Surrogate-model predictions

1. α-Al2O3 (R-3c), interstitial O with Li on the Al sublattice as its nearest neighbour: surrogate HSE06 binding energy (positive if they attract) (Li_Al(-1) + O_i(+1) → Li_Al–O_i(0)) 2.12 eV
2. monoclinic HfO2, substitutional Li on the Hf sublattice paired with S on the O site: surrogate HSE06 binding energy for Li_Hf(-1) + S_O(+6) → Li_Hf–S_O(+5) 6.14 eV
3. 4H-SiC, Sc_Si substitution beside beryllium substituting for carbon: estimated HSE06 (remark: shallow levels aren't counted) -2/-3 ionization level above the VBM 2.9 eV
4. wurtzite GaN (P63mc), Sn on Ga's site next to interstitial vanadium (V, which isn't a vacancy): ML-predicted HSE06 E_bind (EF at the CBM, positive if bound) 0.37 eV